Formula; Space group; System; Functional; Result
Rb2BaLaNbSe8; P21/m; -; ML-r2SCAN; electronic dielectric constant 5.91
Ge2Zn13; Pmm2; neutral Va_Zn, Zn-rich regime; ML-r2SCAN; E_f -0.12 eV